Rough figures, taken from calculations and perturbed at random.

In the case of the GaAs–Al0.3125Ga0.6875As0.875Sb0.125 heterointerface, strained to GaAs (110), the hole barrier from the first layer into the second from approximate HSE06 with spin–orbit coupling is about -0.16 eV.
Note on the MgS1−xTex (x = 0.5625)–InxAl1−xSb (x = 0.0625) heterointerface, strained to GaSb (110): hole barrier from the first layer into the second with approximate HSE06 with spin–orbit coupling is about -1.86 eV.
As for the cubic Dy2O3(110)/c-BN(110) interface, the work of separation with approximate r2SCAN+rVV10 comes out at about 1.21 J/m².
According to approximate HSE06 with spin–orbit coupling, the shift of the electron barrier for Se for Si in plane 1 (site 1, with 4 Si as neighbours) at a contact of amorphous Ti0.33Si0.67 on Si, sample 2 equals about -0.38 eV.
Our approximate hybrid DFT (HSE06) estimate of the binding energy (positive if they attract) (between neutral defects) for Cd on In's site next to interstitial H in zinc-blende InP (F-43m) is 2.4 eV.
Our approximate hybrid DFT (HSE06) estimate of the segregation energy (from the interior of Si) for Se_Ge or Se_Si at the Ge/Si(110) interface (1.59 x 10^14 cm^-2) is -0.19 eV.
Approximate r2SCAN+rVV10 with HSE06 band edges | WSeTe on PtSTe | electron barrier from the lower sheet into the upper | about 0.55 eV
What does approximate DFT (r2SCAN) give for the shift of the band offsets (In0.5Al0.5P less In0.5Ga0.5P) of substitutional Bi on the P site at the In0.5Al0.5P/In0.5Ga0.5P(001) interface (0.78 x 10^14 cm^-2)? -0.02 eV.
Result for P on Ge's site next to a vacancy of O in α-quartz GeO2 (P3121) (remark: P_Ge–v_O(0) is lower with its parts further apart), approximate hybrid DFT (HSE06) level, transition level above valence band (0/-1): 4.60 eV.
Turning to the sulfur–vacancy pair moving on the carbon sublattice in diamond-cubic carbon (charge state 0) (remark: The program warned of excitonic_instability at the lowest form or on the highest hop, so an electronic state may not be the lowest), the approximate DFT (r2SCAN) top of the highest hop in which the guest moves amounts to about 8.10 eV.
If you need the valence offset (film less substrate) for a tetragonal TeO2(100)/monoclinic Al2Ge2O7(100) heterostructure, approximate r2SCAN+rVV10 with HSE06 band edges gives about 0.69 eV.
Using approximate hybrid DFT (HSE06), we find that the transition level above valence band (+2/0) for a substitutional gallium impurity at the zinc site complexed with an interstitial hydrogen atom in wurtzite zinc monoxide (P63mc) (remark: at or just beyond a band edge in HSE06) is 2.9 eV.
Based on approximate r2SCAN (VASP, on a learned potential's structure, cutoff ev: 450, mesh ang: 32, semicore: True), the segregation energy per defect for the C-doped Mo Σ3(112) grain boundary (interstitial site 1, 2-fold supercell) is estimated at about -1.3 eV.
For Se_Ge at the a-Ti0.50(Si,Ge)0.50/Si0.5Ge0.5 interface (wide sample 3, plane 1, site 6, neighbors: 3 Ti, 3 Ge, 2 Si), the segregation energy from the bulk at the approximate r2SCAN (VASP, unrelaxed) level of theory is -1.38 eV.
